Nb vacancy migration in Nb<sub>5</sub>Si<sub>3</sub> in I4/mcm (path: the easiest) was studied in ML-r2SCAN on a learned potential's paths, where its barrier height for migration equals 1.20 eV.
Within ML-r2SCAN+rVV10 with HSE06 band edges, CuPd(110) on HfO2(−111) (baddeleyite structure) is found to have an n-SBH of 2.32 eV.
Within ML-r2SCAN+U, the Sb_Ge–Ge_Sb double antisite in Mn<sub>2</sub>GeBi<sub>4</sub>Sb<sub>2</sub>O<sub>15</sub> in P2<sub>1</sub>/m (charge: 0) is found to have a formation energy of a close antisite pair of 0.22 eV.
Within ML-r2SCAN+rVV10 with HSE06 band edges, Cu<sub>2</sub>SnS<sub>3</sub>(010) covered by Ag<sub>3</sub>Sn(001) (remark: this method failed a lab check) is found to have an n-SBH of 0.00 eV.
H at an interstitial site (H<sub>i</sub>) in BaGa(BO<sub>3</sub>)F<sub>2</sub> in P6<sub>3</sub>/m (in the growth limit that most favours this defect) was studied in ML-r2SCAN with HSE06 band edges (remark: further charges may be stable), where its formation energy with the Fermi level at midgap equals 1.32 eV.
the Zn<sub>0.75</sub>Cd<sub>0.25</sub>Se<sub>0.25</sub>Te<sub>0.75</sub>/GaSb heterojunction (substrate: GaSb(001)) was studied in ML-HSE06 + SOC (remark: this method failed a lab check), where its VBM of Zn<sub>0.75</sub>Cd<sub>0.25</sub>Se<sub>0.25</sub>Te<sub>0.75</sub> relative to GaSb equals -0.83 eV.
Within ML-r2SCAN+rVV10, CsAgI<sub>2</sub> in Cmc2<sub>1</sub> is found to have a hole effective mass m<sub>h</sub>* of 1.34 m_0.
Within ML-DFT (r2SCAN), Mn<sub>5</sub>Cr<sub>2</sub>Ni<sub>9</sub>Pd<sub>12</sub> in I4/m is found to have a plasma energy ħω_p of 3.51 eV.